# Predictions of a model fitted to DFT for possibly hypothetical materials (not simulated directly)

ML-r2SCAN+rVV10 run on monoclinic Pt2Ba8O (No. 12) finished: K_0 = 11.6 GPa
ML-r2SCAN+rVV10 with HSE06 band edges run on 1L-SnS/Ni(111) (remark: this method failed a lab check) finished: Schottky barrier height for electrons = 0.77 eV
ML-r2SCAN run on Cs2TiSn3O9 (P63/m), neutral O vacancy, O-rich finished: E_form = 3.72 eV
ML-r2SCAN+rVV10 run on amorphous Al77Ta23 oxide (remark: a learned potential made the glass) finished: formation energy per atom (E_form) = -3.16 eV/atom